# Estimates from a network trained on simulations for materials that may not exist (not simulated directly)

Task: estimate the ML-r2SCAN with HSE06 band edges result for AuPb2 on SiGe(001) (remark: this method failed a lab check).
Answer: n-type Schottky barrier height 0.81 eV

Task: estimate the ML-r2SCAN with HSE06 band edges result for a LaZn/InAlP2(110) Schottky junction (remark: this method failed a lab check).
Answer: n-type Schottky barrier height 0.87 eV

Task: estimate the ML-r2SCAN with HSE06 band edges result for a TaNi2Ga/ZnTe(110) Schottky junction (remark: this method failed a lab check).
Answer: n-type Schottky barrier height 1.03 eV

Q: What does ML-r2SCAN with HSE06 band edges give for an ErSb/InAlP2(001) Schottky junction (remark: this method failed a lab check; 4f levels left out)?
A: The n-type Schottky barrier height is 1.06 eV.

Task: estimate the ML-r2SCAN with HSE06 band edges result for a PdTe2/Ge(110) Schottky junction (remark: this method failed a lab check).
Answer: n-type Schottky barrier height 0.57 eV

Q: What does ML-r2SCAN with HSE06 band edges give for a VN/SiGe(001) Schottky junction (remark: this method failed a lab check)?
A: The n-type Schottky barrier height is 0.89 eV.

Task: estimate the ML-r2SCAN with HSE06 band edges result for an YSn3/CdZnTe2(001) Schottky junction (remark: this method failed a lab check).
Answer: n-type Schottky barrier height 0.32 eV

Task: estimate the ML-r2SCAN with HSE06 band edges result for BePd on F-terminated diamond(001) (remark: this method failed a lab check).
Answer: n-type Schottky barrier height 1.15 eV

Q: What does ML-r2SCAN with HSE06 band edges give for a La5Si3/SiGe(110) Schottky junction (remark: this method failed a lab check)?
A: The n-type Schottky barrier height is 0.66 eV.

Task: estimate the ML-r2SCAN with HSE06 band edges result for Nb3Ga2 on GaN(0001) (remark: this method failed a lab check).
Answer: n-type Schottky barrier height 0.83 eV

Task: estimate the ML-r2SCAN with HSE06 band edges result for CuAl2 on BAs(110) (remark: this method failed a lab check).
Answer: n-type Schottky barrier height 1.57 eV

Task: estimate the ML-r2SCAN with HSE06 band edges result for NbB2 on Si(001) (remark: this method failed a lab check).
Answer: n-type Schottky barrier height 0.44 eV

Q: What does ML-r2SCAN with HSE06 band edges give for a Sc3Si5/N-terminated diamond(111) Schottky junction (remark: this method failed a lab check)?
A: The n-type Schottky barrier height is 1.90 eV.

Task: estimate the ML-r2SCAN with HSE06 band edges result for a ScIr2/AlGaAs2(001) Schottky junction (remark: this method failed a lab check).
Answer: n-type Schottky barrier height 0.65 eV

Task: estimate the ML-r2SCAN with HSE06 band edges result for a VSn2/BeTe(001) Schottky junction (remark: this method failed a lab check).
Answer: n-type Schottky barrier height 1.90 eV

Q: What does ML-r2SCAN with HSE06 band edges give for a VPd2/CdSe(0001) Schottky junction (remark: this method failed a lab check)?
A: The n-type Schottky barrier height is -0.25 eV.

Q: What does ML-r2SCAN with HSE06 band edges give for an Y5Sn3/Ge(001) Schottky junction (remark: this method failed a lab check)?
A: The n-type Schottky barrier height is 0.30 eV.

Q: What does ML-r2SCAN with HSE06 band edges give for a LuSi/InAlAs2(001) Schottky junction (remark: this method failed a lab check)?
A: The n-type Schottky barrier height is 0.32 eV.

Q: What does ML-r2SCAN with HSE06 band edges give for CoSn2 on Si(110), with segregated Ca (remark: this method failed a lab check)?
A: The n-type Schottky barrier height is 0.46 eV.

Q: What does ML-r2SCAN with HSE06 band edges give for a Ta3B4/O-terminated diamond(001) Schottky junction (remark: this method failed a lab check)?
A: The n-type Schottky barrier height is 3.72 eV.

Q: What does ML-r2SCAN with HSE06 band edges give for a ZrNi3/H-terminated diamond(111) Schottky junction (remark: this method failed a lab check)?
A: The n-type Schottky barrier height is 4.20 eV.

Task: estimate the ML-r2SCAN with HSE06 band edges result for a RuAl/AlN(10-10) Schottky junction (remark: this method failed a lab check).
Answer: n-type Schottky barrier height 2.92 eV

Task: estimate the ML-r2SCAN with HSE06 band edges result for a Ni2In/Ga2AsP(001) Schottky junction (remark: this method failed a lab check).
Answer: n-type Schottky barrier height 1.13 eV

Task: estimate the ML-r2SCAN with HSE06 band edges result for a HfRu/β-Ga2O3(010) Schottky junction (remark: this method failed a lab check).
Answer: n-type Schottky barrier height 0.11 eV